crystal, space group, method, conduction-band effective mass [m0]
Ba₁₂Cl₅F₁₉, P6̄2m, ML-DFT (r2SCAN), 0.66
Cr₄FeBi₃O₁₈, P1̄, ML-r2SCAN+U, 5.4
BaGeS₃, P2₁/c, ML-DFT (r2SCAN), 1.19
AgCuZnGeSe₄, Amm2, "ML-HSE06 with spin-orbit coupling where it matters, over all directions", 0.110